LaScO3/KTaO3 on La0.5Y0.5Ga0.25Sc0.75O3(001) was studied in an ML model of a dielectric-dependent hybrid + SOC (remark: this method failed a lab check), where its valence band lineup (LaScO$_3$ measured from KTaO$_3$) equals 0.13 eV. monoclinic intermetallic Ti$_3$Co$_2$Ni$_2$Bi$_4$ (C2/c) was studied in ML-HSE06 hybrid DFT, where its predicted band gap equals 0.00 eV. Within ML-r2SCAN meta-GGA, Sc and Ni on each other's sites in Sc12Ni6Bi (Im-3) (charge: 0) is found to have an energy cost of swapping two nearby atoms of 2.16 eV. Within ML-HSE06 hybrid DFT, monoclinic MgB$_4$O$_7$ (Cc) is found to have an ion-clamped dielectric constant of 2.83.